Rough figures, taken from calculations and perturbed at random

compound	symmetry	case	theory	result
monoclinic HfO2	-	vacant O site next to a V_O vacancy	approximate HSE06	transition level above valence band (-2/-3) 5.63 eV
diamond cubic Si	Fd-3m	B_Si substitutional defect paired with the Pt_Si substitutional defect at nearest-neighbour distance	approximate HSE06	ε(+1/0) − E_V 0.16 eV
HfZrO4	Pc	W_Hf-Y_Hf complex, an ordered alloy	approximate HSE06	-1/-2 level relative to the VBM 5.21 eV
4H-SiC	-	first-neighbour pair formed by an extra F atom between lattice sites and substitutional Ga on the Si site	approximate HSE06	(0/-2) level measured from the valence band maximum 1.71 eV
theta-Al2O3	C2/m	F_O substitutional defect paired with the F-on-O substitution at nearest-neighbour distance	approximate HSE06	ε(0/-1) referenced to the valence band edge 6.53 eV